# Surrogate-model predictions

We ran ML-r²SCAN+rVV10 on Mo2S3 (2L) (remark: this method failed a lab check) and found that its work of separation W_sep is 0.379 J m⁻².
When TlScO3 (space group Pnma) is calculated with ML-HSE06, the estimated band-gap energy is 2.53 eV.
We ran ML-r²SCAN on Li6O2(O2) (space group P3m1) and found that its compression modulus is 77 GPa.
We ran ML-r²SCAN+rVV10 with HSE06 band edges on Re(0001) on Ga2O3(11−20) (corundum structure) and found that its φ_Bn is 0.83 eV.
When La8BeZnS4(0001) (space group P-3m1) is calculated with ML-r²SCAN, the workfunction is 3.09 eV.
When a ScPt3(110) (Pm-3m)/Ca3SnO(110) (Pm-3m) junction is calculated with ML-r²SCAN+rVV10 (remark: this method failed a lab check), the W_sep is 2.62 J m⁻².
We ran ML-r²SCAN+rVV10 on Sr2CdSO6(010) (space group P21/c) and found that its VBM depth below vacuum is 6.06 eV.
We ran ML-HSE06 on NiHf3O7 (space group Cc) and found that its estimated band-gap energy is 4.87 eV.
We ran ML-LDA on Sc3Ta2Co5Si5(10-12) (space group P-62m) and found that its surface energy σ is 2.45 J m⁻².
When amorphous Ge26Se62Te12 is calculated with ML-r²SCAN+D3 (remark: a learned potential made the glass), the estimated band gap excluding tail states is 1.58 eV.
When v_O in V2O5 (space group P212121) is calculated with ML-r²SCAN with HSE06 band edges (remark: further charges may be stable), the ε(+/0) − E_v is 3.07 eV.
We ran ML-r²SCAN with HSE06's shift on amorphous Ba57Hf43 oxide (remark: a learned potential made the glass; this method failed a lab check) and found that its estimated Tauc bandgap E_g is 4.92 eV.
We ran ML-r²SCAN on RuZn3 in contact with gallium phosphide (100) and found that its interfacial energy is 0.91 J m⁻².
We ran ML-r²SCAN+rVV10 on SnGa2As3(20-1) (space group C2/m) and found that its VBM depth below vacuum is 5.00 eV.
We ran ML-r²SCAN on LuMn6Ge6(10-13) (space group P6/mmm) and found that its workfunction is 4.35 eV.
We ran ML-r²SCAN+rVV10 on a zirconium nitride (100) (Fm-3m)/lanthanum borate (100) (Pnma) junction (remark: this method failed a lab check) and found that its W_sep is 1.20 J m⁻².
When a niobium diantimonide (20-1) (C2/m)/bismuth vanadate (010) (C2/c) stack is calculated with ML-r²SCAN+rVV10 with HSE06 band edges (remark: this method failed a lab check), the φ_Bn is 0.38 eV.
When a titanium carbide (100) (Fm-3m)/copper dialuminide (101) (I4/mcm) junction is calculated with ML-r²SCAN+rVV10 (remark: this method failed a lab check), the W_sep is 2.31 J m⁻².
We ran ML-r²SCAN+rVV10, averaged at 300 K on GdTiNbO6 (space group P1) and found that its avg. m_h* is 4.1 mₑ.
When the a-Al2O3–Sr3Sn interface is calculated with ML-r²SCAN (remark: a learned potential made the glass; this method failed a lab check), the effective work function (EWF) is 3.20 eV.
When the KxNa1−xTaO3 (x = 0.5)/potassium tantalate heterojunction (substrate: LaAl0.25Sc0.75O3(001)) is calculated with an ML model of a dielectric-dependent hybrid + spin-orbit coupling (remark: this method failed a lab check), the VBM of K0.5Na0.5TaO3 relative to KTaO3 is 0.01 eV.
We ran ML-r²SCAN+rVV10 on RbNaSnTe3 (space group Cmcm) and found that its estimated band-gap energy is 0.49 eV.
We ran ML-r²SCAN on glassy Fe0.55Nb0.22Ta0.14B0.09 (remark: a learned potential made the glass) and found that its density ρ is 9.55 g cm⁻³.
We ran ML-r²SCAN+rVV10 on PdC10N2H10Cl4 (space group C2/m) and found that its electron effective mass is 3.8 mₑ.
When amorphous Sb23Ge18Se59 is calculated with ML-r²SCAN+rVV10 (remark: a learned potential made the glass), the Young's modulus is 19.1 GPa.
We ran ML-r²SCAN on Mn3Ni4Ga (space group Fmmm) and found that its shear elastic modulus is 74 GPa.
When 1L-SnSe on a 1T-TaS2 electrode is calculated with ML-r²SCAN+rVV10, the ideal work of separation (unrelaxed) is 0.39 J m⁻².
When hafnium zinc zirconium yttrium oxynitride glass (Hf0.61Zn0.19Zr0.17Y0.03O0.788N0.671) is calculated with ML-r²SCAN+rVV10 (remark: a learned potential made the glass), the ΔE_f is -2.51 eV atom⁻¹.
When Sn3TiTe3Se (space group R3m) is calculated with ML-r²SCAN+rVV10, the bare plasma frequency ω_pl is 0.72 eV.
We ran ML-HSE06 + spin-orbit coupling on Al0.375Ga0.625As0.5625Sb0.4375/CdS0.4375Se0.5625 on CdTe(001) (remark: this method failed a lab check) and found that its VBM of Al0.375Ga0.625As0.5625Sb0.4375 relative to CdS0.4375Se0.5625 is 1.13 eV.
When V_O in Ba3Al2Si3O12 (space group Ia-3d) is calculated with ML-HSE06 (remark: further charges may be stable), the ε(0/−) − E_v is 5.96 eV.
We ran ML-HSE06 + spin-orbit coupling on the ZnS1−xTex (x = 0.0625)/GaAs1−xPx (x = 0.1875) heterojunction (substrate: GaAs(001)) (remark: this method failed a lab check) and found that its CBM of GaAs0.8125P0.1875 relative to ZnS0.9375Te0.0625 is -0.03 eV.